Estimated by a model fitted to DFT

1. cubic diamond (C), complex of an arsenic substitutional and a bismuth substitutional: ML-estimated HSE06 hybrid DFT (remark: shallow levels aren't counted) transition level above valence band (+1/0) 1.95 eV
2. 4H-SiC, migration of the copper interstitial, neutral charge state: surrogate HSE06 hybrid DFT migration barrier 1.24 eV
3. zinc-blende InP, complex of silver incorporated on the indium sublattice and zinc incorporated on the indium sublattice: surrogate HSE06 hybrid DFT (remark: shallow levels aren't counted) transition level above valence band (-1/-2) 0.52 eV
4. wurtzite GaN, complex of arsenic incorporated on the nitrogen sublattice and the chlorine interstitial: ML-estimated HSE06 hybrid DFT binding energy (positive if they attract) (As_N(0) + Cl_i(0) → As_N–Cl_i(0)) 0.25 eV